Rough figures, taken from calculations and perturbed at random.

The electron barrier from β-Al1.25In0.5Ga0.25O3 into β-Al0.75In0.5Ga0.75O3 that approximate dielectric-dependent hybrid with spin–orbit coupling assigns to β-Al1.25In0.5Ga0.25O3/β-Al0.75In0.5Ga0.75O3 on β-Al1.25In0.5Ga0.25O3(−201) is about -0.36 eV.
In approximate dielectric-dependent hybrid with spin–orbit coupling, the electron barrier from Y0.5Bi0.5LuO3 into BaHf0.75Sn0.25O3 associated with Y0.5Bi0.5LuO3/BaHf0.75Sn0.25O3 on BaSnO3(001) (remark: this method failed a lab check: barrier for electrons) is about 0.3 eV.
The approximate HSE06 with spin–orbit coupling electron barrier from In0.125Al0.875P into Al0.4375Ga0.5625P for In0.125Al0.875P/Al0.4375Ga0.5625P on GaP(001) is 0.18 eV.
The electron barrier from MgTe into Hg0.0625Cd0.9375Te obtained with approximate HSE06 with spin–orbit coupling for the interface of MgTe with Cd0.9375Hg0.0625Te on a (001) Hg0.0625Cd0.9375Te substrate is about -1.23 eV.
Using approximate HSE06 with spin–orbit coupling, we find that the electron barrier from Al0.125Ga0.875As into Al0.75Ga0.25As for Al0.125Ga0.875As/Al0.75Ga0.25As on GaAs(001) is about 0.0 eV.
In this work, the electron barrier from PbZrO3 into SrSnO3 for the interface of PbZrO3 with SrSnO3 on a (001) PbZrO3 substrate (remark: this method failed a lab check: barrier for electrons) at the approximate dielectric-dependent hybrid with spin–orbit coupling level is about -1.0 eV.
